# Estimates from a network trained on simulations for known or invented materials

Crystal; Symmetry; Theory; Light transmittance τv of a 10 nm layer [%]
La7 Sb4 Y7; P-31m; ML-DFT-r2SCAN; 32
Au2 La1 Mo2 Y1; P3m1; ML-DFT-r2SCAN; 19
La2Al3Ga2Pd2Au; R3; ML-DFT-r2SCAN; 27
Bi1 S4 Y5; C2/m; ML-DFT-r2SCAN; 67
Si3RhAl2C; Fd-3m; ML-DFT-r2SCAN; 28
Al3 Cr1 V4; Pmmm; ML-DFT-r2SCAN; 16
B6 Zr5; P4/mbm; ML-DFT-r2SCAN; 28
LaSnGe; P2/m; ML-DFT-r2SCAN; 27
Co1 Rh1 Zr2; Fm-3m; ML-DFT-r2SCAN; 28
Cr1 Cu1 N1 Sr2; P4/mmm; ML-DFT-r2SCAN; 43
Ga1 La3 P1; Pnma; ML-r2SCAN+rVV10; 32
As8 Se12 Si9 Sn3; R-3m; ML-r2SCAN+rVV10; 41
B1 Pt1 Ru2 Zr1; P4/mmm; ML-DFT-r2SCAN; 17
La2Sn5Al5; Pmmm; ML-DFT-r2SCAN; 15
Pd2CuPt2; C2/c; ML-DFT-r2SCAN; 20
As4 Ca3 Ga2; C2/m; ML-DFT-r2SCAN; 41